Rough figures, taken from calculations and perturbed at random.

Checked the approximate HSE06 + SOC E_seg (bulk → site) for As for Si in plane 4 (site 6, with 4 Si as neighbours) at a contact of amorphous Ti0.50Si0.50 on Si, wide sample 6 and got -0.53 eV.
The ΔE_c (MgAl₂S₄ relative to ZrS₃) obtained with approximate r2SCAN+rVV10 with HSE06 band edges for a vertical MgAl₂S₄/ZrS₃ heterostructure of monolayers is 1.81 eV.
Density functional theory with approximate r²SCAN puts the impurity segregation energy (interface minus bulk In₀.₅Al₀.₅P) for H as an interstitial at the interface of In0.5Al0.5P on In0.5Ga0.5P(001) (1.55×10¹⁴ per cm²) at -0.1 eV.
The entry for C_O-N_O in corundum (aluminum oxide) (remark: the host may rearrange around C_O–N_O(+3)) records the approximate r²SCAN metastable (3+/4+) transition level above the valence band as -0.4 eV.
Modelling a Σ9(114) boundary in molybdenum with its crowded atomic site left vacant with approximate r2SCAN (Ansatz, on a learned potential's structure, mesh ang: 32), one finds that the E_seg per defect is about -2.4 eV.
Our approximate r²SCAN estimate of the intergranular segregation free energy for B in Ti at 800 K is about -0.21 eV.
For a vertical PtSeS/BiOBr heterostructure of monolayers, the ΔE_c (PtSeS relative to BiOBr) expected from approximate r2SCAN+rVV10 with HSE06 band edges is about 0.35 eV.
In approximate HSE, the complex binding energy (E_F at the VBM, positive if bound) associated with C_Si-C_Si in alpha-quartz silicon dioxide is about 0.66 eV.
Estimated site energy w.r.t. the main interface site (substitutional, bulk-like Si) for an interfacial Zn_Ge or Zn_Si defect in the Ge/Si(001) heterostructure (incorporated dose: 1.69x10^14 at/cm2) (approximate r²SCAN): 0.8 eV.
